{"formula": "Cs2AgVSe4", "sg": "Fmm2", "case": "at 300 K", "xc": "ML-r2SCAN+rVV10", "lattice thermal conductivity κl in the absence of isotopic disorder [W/m-K]": 0.37}